Cs2Sc6WI3Br21 (#160) was studied in ML-r2SCAN+U+rVV10 shifted to the HSE06 gap, where its direct absorption coefficient at 589 nm equals 0 per μm.